Machine-learning estimates, not calculations

Na2O(111) [Fm-3m] deposited on BeS(110) [F-43m] | ML-r²SCAN+rVV10 | work of separation W_sep: 0.3 J/m^2
F-43m BeTe(111)B on Fm-3m PbF2(111) | ML-r²SCAN+rVV10 | work of separation W_sep: 0.69 J/m^2
AgMg(110)/PtSi(210) interface | ML-r²SCAN+rVV10 (remark: this method has passed no lab check, and failed one on pairs that react) | work of separation W_sep: 2.14 J/m^2
Rh(111) [Fm-3m] deposited on TiAl(101) [P4/mmm] | ML-r²SCAN+rVV10 | work of separation W_sep: 5.4 J/m^2
AgInO2(01-12) [R-3m] deposited on GaF3(01-12) [R-3c] | ML-r²SCAN+rVV10 | work of separation W_sep: 0.77 J/m^2
Sb(0001)/HfC(001) interface | ML-r²SCAN+rVV10 (remark: this method has passed no lab check, and failed one on pairs that react) | work of separation W_sep: 0.79 J/m^2
R-3m CaCN2(01-12) on Fm-3m CaTe(100) | ML-r²SCAN+rVV10 | work of separation W_sep: 0.41 J/m^2
Fm-3m Li2O(111) on Fm-3m MgSe(100) | ML-r²SCAN+rVV10 | work of separation W_sep: 0.47 J/m^2
CrB(010) [Cmcm] deposited on Zr5Al3C(10-10) [P6_3/mcm] | ML-r²SCAN+rVV10 | work of separation W_sep: 4.81 J/m^2
CoSi(111) [P2_13] deposited on K3Sb(10-10) [P6_3/mmc] | ML-r²SCAN+rVV10 (remark: this method failed a lab check: work of separation) | work of separation W_sep: 1.43 J/m^2
PdTe2(0001) [P-3m1] deposited on LaPb3(111) [Pm-3m] | ML-r²SCAN+rVV10 | work of separation W_sep: 1.11 J/m^2
Zr5Al3C(10-10) [P6_3/mcm] deposited on Ti(10-11) [P6_3/mmc] | ML-r²SCAN+rVV10 | work of separation W_sep: 3.76 J/m^2
PdGe(101) [Pnma] deposited on PdGa(100) [P2_13] | ML-r²SCAN+rVV10 | work of separation W_sep: 2.14 J/m^2
Fd-3m LuIr2(111) on P63/mmc Tm(0001) | ML-r²SCAN+rVV10 | work of separation W_sep: 4.44 J/m^2
P42/mnm RuO2(110) on Pa-3 PdAs2(100) | ML-r²SCAN+rVV10 | work of separation W_sep: 1.94 J/m^2
CuInO2(01-12) [R-3m] deposited on BaTiF6(11-20) [R-3m] | ML-r²SCAN+rVV10 | work of separation W_sep: 0.73 J/m^2
MnGa(001) [P4/mmm] deposited on MgTi2O5(001) [Cmcm] | ML-r²SCAN+rVV10 (remark: this method failed a lab check: work of separation) | work of separation W_sep: 1.73 J/m^2
Ni2Si(100) [Pnma] deposited on FeNi3(110) [Pm-3m] | ML-r²SCAN+rVV10 | work of separation W_sep: 4.68 J/m^2
PdCoO2(0001) [R-3m] deposited on Pd4Se(100) [P-42_1c] | ML-r²SCAN+rVV10 | work of separation W_sep: 3.74 J/m^2
Al(111)/Ca-terminated CaZrO3(010) interface | ML-r²SCAN+rVV10 (remark: this method failed a lab check: a work of adhesion's change between two substrates) | work of separation W_sep: 1.22 J/m^2
MoC(11-20) [P-6m2] deposited on ZrTe(10-10) [P-6m2] | ML-r²SCAN+rVV10 | work of separation W_sep: 1.28 J/m^2
ZrRu(100) [Pm-3m] deposited on MgB2(10-11) [P6/mmm] | ML-r²SCAN+rVV10 | work of separation W_sep: 4.07 J/m^2
IrSi(101) [Pnma] deposited on CaAg(001) [Cmcm] | ML-r²SCAN+rVV10 | work of separation W_sep: 2.36 J/m^2
CaF2(110) [Fm-3m] deposited on CuAlSe2(110) [I-42d] | ML-r²SCAN+rVV10 | work of separation W_sep: 0.95 J/m^2